Calculated results with some random noise added

{"formula": "monoclinic HfO2", "sg": "P21/c", "case": "Zr_Hf substitution", "xc": "approximate HSE06", "0/-1 level below the conduction band minimum [eV]": 0.14}